Values estimated by a neural network for possibly hypothetical materials.

Q: What does ML-r²SCAN+rVV10 give for Rb₁₂In₄BaNb₆Te₂₄ in C2?
A: The predicted band gap is 0.82 eV.

Q: What does ML-r2SCAN give for Hf20Tl5Sn9Au6C10 in P1?
A: The predicted band gap is 0.00 eV.

Q: What does ML-r2SCAN give for Cs₃Ag₂₅Mo₂S₂₀ in P2/c?
A: The predicted band gap is 0.42 eV.

Q: What does ML-r²SCAN+rVV10 give for RbCsWS4 in P21/m?
A: The predicted band gap is 2.36 eV.

Q: What does ML-r²SCAN+rVV10 give for K₂BeCrSe₄ in Fddd?
A: The predicted band gap is 0.56 eV.

Task: estimate the ML-r²SCAN+rVV10 result for Sr₂Mg₃H₁₀ in C2/m.
Answer: predicted band gap 3.47 eV

Q: What does ML-r2SCAN give for CaNiO₂ in R3̄m?
A: The predicted band gap is 2.78 eV.

Q: What does ML-r2SCAN give for Nb₂Mo₈Ga in C2/m?
A: The predicted band gap is 0.00 eV.

Q: What does ML-r²SCAN+rVV10 give for BaNd2Te4 in I-42d (remark: 4f levels left out)?
A: The predicted band gap is 1.45 eV.

Task: estimate the ML-r2SCAN result for WNF in Pmma.
Answer: predicted band gap 0.00 eV

Task: estimate the ML-r2SCAN result for MnHfN in P2₁/m.
Answer: predicted band gap 0.00 eV

Q: What does ML-r2SCAN give for V₂Ga₃Ir₃Pt₂Au₂ in P1̄?
A: The predicted band gap is 0.00 eV.

Q: What does ML-r2SCAN give for SrMg₅Pt₂ in Immm?
A: The predicted band gap is 0.00 eV.

Task: estimate the ML-r²SCANh result for Cd₄Ge₂H₃I₁₅ in P1.
Answer: predicted band gap 2.85 eV

Q: What does ML-r2SCAN give for Ca₃Sc₅InSb₉ in C2/m?
A: The predicted band gap is 0.00 eV.

Task: estimate the ML-r2SCAN result for Ba2CuPd4Ge3 in P-4m2.
Answer: predicted band gap 0.00 eV